Surrogate-model predictions for real and hypothetical materials:

[ML-r²SCAN] Pt-Hf-Mn compound Pt₅Hf₄Mn (No. 123): elastic constant (C13) = 154 GPa
[ML-r²SCAN] Yb-Sn-Ga compound YbSnGa (No. 12): elastic constant (C13) = 30 GPa
[ML-r²SCAN] YGaF7 (P21/c): elastic constant (C13) = 41 GPa
[ML-r²SCAN] Zr₃Sc₃Si₄Sn₆Pt₂ (No. 147): elastic constant (C13) = 64 GPa